# Values estimated by a neural network for possibly hypothetical materials (not first-principles results)

Calculations on Fr3Sr6Li2Pb2I21 in Immm with ML-r2SCAN+rVV10 yield a m_e* of 0.87 m_e.
Calculations on KNaCu4F10 in P2/c with ML-r2SCAN yield a K_0 of 55 GPa.